Calculated results with some random noise added

The V_O defect next to a single Hf vacancy in polar orthorhombic HfO2 was studied in approximate HSE06 (remark: the host may rearrange around v_Hf–v_O(0); v_Hf can rearrange into a lower defect), where its fixed-charge binding energy for v_Hf(-2) + v_O(+2) → v_Hf–v_O(0) equals 2.05 eV.